Calculated results with some random noise added

approximate HSE06 run on hafnium oxide (Pca2_1), C_O-Sr_Hf pair finished: binding energy Eb ((C_O-Sr_Hf)• formed from C_O••• + Sr_Hf′′, positive means attraction) = 1.86 eV
approximate HSE06 run on zircon (ZrSiO4), H_i-H_i pair finished: binding energy Eb (neutral defects, positive means attraction) = 3.68 eV
approximate HSE06 run on orthorhombic disilicon dinitride oxide, interstitial S diffusion, net charge 0 finished: migration energy barrier along the [0 0 1] direction = 0.29 eV
approximate HSE06 run on 4H-silicon carbide (P6_3mc), O_C-P_Si pair finished: binding energy Eb ((O_C-P_Si)• formed from O_C× + P_Si•, positive means attraction) = 1.43 eV
approximate HSE06 run on ordered ferroelectric Hf0.5Zr0.5O2, interstitial Ca diffusion, doubly positive (remark: r2SCAN's barrier changed by +0.34 eV from the smaller supercell to the larger, so it may not be converged in the cell's size) finished: migration energy barrier along the [1 0 0] direction = 2.5 eV
approximate r2SCAN run on α-quartz germanium dioxide, interstitial Pt diffusion, net charge 0 finished: migration energy barrier along the [0 0 1] direction = 0.62 eV
approximate r2SCAN run on cuprite cuprous oxide, interstitial Zn diffusion, doubly positive (remark: In r2SCAN a form with the displaced host atom further from the guest, or the host further rearranged, lies up to 0.1 eV below the lowest compact form; The lowest form's or the saddle's largest moves, in the smaller cell and then in HSE06, add up to over 0.8 Å, so HSE06's value is less sure) finished: migration energy (Em) for three-dimensional transport = 0.29 eV
approximate HSE06 run on aluminum nitride, Ca_Al-Hf_Al pair finished: binding energy Eb ((Ca_Al-Hf_Al)′ formed from Ca_Al′ + Hf_Al×, positive means attraction) = 0.2 eV
approximate HSE06 run on cubic yttrium oxide (Ia-3), Ge_Y-H_i pair finished: binding energy Eb ((Ge_Y-H_i)′′ formed from Ge_Y′ + H_i′, positive means attraction) = -0.16 eV
approximate HSE06 run on rhombohedral lanthanum aluminate (R-3c), F_O-V_Al pair (remark: the host may rearrange around F_O–v_Al(+1)) finished: trap depth Ec − Et (+/2−) = 4.73 eV
approximate HSE06 run on bixbyite indium oxide, interstitial Ru diffusion, doubly positive (remark: At the highest saddle the closed shell isn't the lowest electronic state; If the spin changes on the way, to 2 unpaired electrons, the barrier in r2SCAN could be as low as 2.16 eV) finished: migration energy (Em) for three-dimensional transport = 3.02 eV
approximate r2SCAN run on β-gallium oxide, interstitial P diffusion, net charge +5 (remark: In r2SCAN a form with the displaced host atom further from the guest, or the host further rearranged, lies up to 0.2 eV below the lowest compact form) finished: migration energy barrier along the [0 1 0] direction = 2.47 eV
approximate HSE06 run on cubic boron nitride, O_N-O_N pair finished: binding energy Eb ((O_N-O_N)•• formed from O_N• + O_N•, positive means attraction) = -1.17 eV
approximate HSE06 run on sapphire (alumina), Cl_O-Y_Al pair finished: binding energy Eb ((Cl_O-Y_Al)•• formed from Cl_O• + Y_Al•, positive means attraction) = 0.3 eV
approximate r2SCAN run on gallium phosphide, interstitial Ca diffusion, doubly positive finished: migration energy (Em) for three-dimensional transport = 1.5 eV
approximate r2SCAN run on bulk 2H-tungsten disulfide, interstitial Al diffusion, singly positive (remark: r2SCAN's barrier changed by -0.12 eV from the smaller supercell to the larger, so it may not be converged in the cell's size) finished: migration energy barrier Em parallel to the (0 0 1) plane = 0.93 eV
approximate HSE06 run on monoclinic zirconia (P2_1/c), Hf_Zr-H_i pair finished: binding energy Eb ((Hf_Zr-H_i)′ formed from Hf_Zr× + H_i′, positive means attraction) = 0.36 eV
approximate HSE06 run on IGZO (P2/m), N_O-N_O pair, ordered alloy (remark: N_O–N_O(+3) may not be converged) finished: binding energy Eb (EF = Ev + Eg/2, positive means attraction) = 1.57 eV
approximate HSE06 run on gallium nitride, C_Ga-Mn_Ga pair finished: binding energy Eb (neutral defects, positive means attraction) = 2.03 eV
approximate HSE06 run on gallium arsenide, Zn_Ga-V_Ga pair (remark: Zn_Ga–v_Ga can rearrange into a lower defect; v_Ga can rearrange into a lower defect) finished: binding energy Eb ((Zn_Ga-V_Ga)′′′ formed from Zn_Ga′ + V_Ga′′, positive means attraction) = -0.84 eV
approximate HSE06 run on β-silicon nitride, Al_Si-O_i pair (remark: the host may rearrange around Al_Si–O_i(-3)) finished: trap level Et − Ev (−/3−) = 2.92 eV
approximate HSE06 run on germanium, N_Ge-P_Ge pair finished: binding energy Eb (neutral defects, positive means attraction) = 0.83 eV
approximate HSE06 run on silicon, Bi_Si-Sn_Si pair finished: binding energy Eb ((Bi_Si-Sn_Si)• formed from Bi_Si• + Sn_Si×, positive means attraction) = -0.15 eV
approximate r2SCAN run on bulk 2H-molybdenum disulfide, interstitial Sn diffusion, doubly positive (remark: r2SCAN's barrier changed by -0.30 eV from the smaller supercell to the larger, so it may not be converged in the cell's size) finished: migration energy barrier Em parallel to the (0 0 1) plane = 1.79 eV